These calculated values have been blurred a little, so none is exact.

Within the approximate r2SCAN approximation, the upper limit of the migration energy for three-dimensional diffusion for P migration by the interstitial mechanism in SiC (P63mc, 4H, charge +3) takes the value 2.43 eV.
If approximate PBE0 is used for hydrogen at an interstitial site paired with hydrogen at an interstitial site (Hᵢ–Hᵢ) in hafnon (hafnium silicate), the resulting ε(2+/0) − E_v is about 4.4 eV.
In the case of the junction between AlAs and Ga₀.₄₃₇₅Al₀.₅₆₂₅As grown on GaAs(110), the valence band offset of AlAs with respect to Al₀.₅₆₂₅Ga₀.₄₃₇₅As from approximate HSE06 + spin-orbit coupling is about -0.16 eV.
For indium-site magnesium paired with hydrogen at an interstitial site (Mg_In–Hᵢ) in zincblende indium phosphide, the binding energy (neutral pair from neutral constituents, isolated defects minus complex) expected from approximate HSE06 is 2.5 eV.
For the φ_Bn for BeAu on top of GaN(10-10) (remark: this method failed its lab check), the approximate r2SCAN with HSE06 band edges value is about 1.54 eV.
In approximate HSE06, the binding energy (neutral pair from neutral constituents, isolated defects minus complex) associated with silicon-site arsenic paired with the carbon self-interstitial (As_Si–Cᵢ) in 4H-silicon carbide is 1.35 eV.
Going by approximate HSE06, the migration barrier for 3D diffusion for diffusion of the S_O-V_O complex in bixbyite yttrium oxide (q = +2) should be about 3.05 eV.
Here the energy change on segregation from the bulk for the S-doped a-Ni₀.₅₀Ge₀.₅₀/Ge contact (sample 3, dopant on Ge site 2 in the film, coordination 2 Ni + 3 Ge) is given by approximate HSE06 + spin-orbit coupling as about -2.05 eV.
